Estimated by a model fitted to DFT

With ML-predicted r²SCAN+rVV10, we obtain for a film of orthorhombic Pd3Te2(021) on rhombohedral Bi2Te3(0001) (remark: this method failed a lab check: work of separation) a work of separation of 0.7 J/m².
With ML-predicted r²SCAN+rVV10, we obtain for I41/a BaMoO4(001) on P63mc ZnS(10-10) a work of separation of 0.6 J/m².
Calculations on a film of spinel ZnAl2S4(110) on cubic AgBr(110) with ML-predicted r²SCAN+rVV10 yield a work of separation of 0.6 J/m².
With ML-predicted r²SCAN+rVV10, we obtain for a film of cubic CoAl(100) on Heusler Co2FeSi(111) a work of separation of 5.8 J/m².
Calculations on Im-3m Li(110) on I41/amd Sn(110) with ML-predicted r²SCAN+rVV10 yield a work of separation of 1.6 J/m².
With ML-predicted r²SCAN+rVV10, we obtain for Pm-3m LiTl(100) on Pm-3m NbO(100) a work of separation of 1.8 J/m².
With ML-predicted r²SCAN+rVV10, we obtain for a film of cubic RhSi(100) on hexagonal Tm(0001) a work of separation of 3.8 J/m².
Calculations on a film of cubic HfRu(100) on MAX-phase Ti2GaN(10-10) with ML-predicted r²SCAN+rVV10 yield a work of separation of 2.9 J/m².
Calculations on Pm-3m TmAu(100) on P4/mmm NbIr(110) with ML-predicted r²SCAN+rVV10 yield a work of separation of 3.6 J/m².
Calculations on I4/mmm CsAuCl3(112) on Fm-3m Cs2ZrCl6(110) with ML-predicted r²SCAN+rVV10 yield a work of separation of 0.2 J/m².
With ML-predicted r²SCAN+rVV10, we obtain for a film of hexagonal Ni3N(10-11) on fcc Au(111) a work of separation of 3.2 J/m².
With ML-predicted r²SCAN+rVV10, we obtain for Pm-3m CoAl(100) on I4/mmm Rb2HgO2(001) (remark: this method failed a lab check: work of separation) a work of separation of 0.3 J/m².
Calculations on a film of cubic Mo3Ge(111) on hexagonal YGa2(11-20) with ML-predicted r²SCAN+rVV10 yield a work of separation of 3.6 J/m².
With ML-predicted r²SCAN+rVV10, we obtain for a film of cubic SrTl(110) on monoclinic TaAs2(20-1) a work of separation of 1.8 J/m².
With ML-predicted r²SCAN+rVV10, we obtain for a film of orthorhombic SrZrO3(010) on tetragonal BaCu2O2(001) a work of separation of 2.5 J/m².
Calculations on a film of monoclinic TaSe3(001) on orthorhombic Sr2SnS4(010) with ML-predicted r²SCAN+rVV10 (remark: this method failed a lab check: work of separation) yield a work of separation of 0.4 J/m².
Calculations on P63/m Nb3S4(10-10) on R-3 Mo3Te4(10-11) with ML-predicted r²SCAN+rVV10 yield a work of separation of 1.2 J/m².
With ML-predicted r²SCAN+rVV10, we obtain for a film of hexagonal SrPd5(10-10) on C15 LuIr2(100) a work of separation of 4.2 J/m².
Calculations on a film of cubic BaZrO3(100) on orthorhombic PdP2O6(010) with ML-predicted r²SCAN+rVV10 yield a work of separation of 0.8 J/m².
With ML-predicted r²SCAN+rVV10, we obtain for a film of cubic ScS(100) on TaN(10-10) [P-6m2] a work of separation of 1.9 J/m².
With ML-predicted r²SCAN+rVV10, we obtain for a film of monoclinic Li3TaO4(001) on cubic SrF2(110) a work of separation of 1 J/m².
Calculations on a film of tetragonal TaP(101) on orthorhombic Hf3AlN(001) with ML-predicted r²SCAN+rVV10 yield a work of separation of 4.8 J/m².
With ML-predicted r²SCAN+rVV10, we obtain for a film of rhombohedral Sr3P2O8(0001) on orthorhombic CsS(010) a work of separation of 0.3 J/m².
With ML-predicted r²SCAN+rVV10, we obtain for a film of tetragonal Ba2OTe(001) on CaFe2O4-type SrIn2O4(001) a work of separation of 0.8 J/m².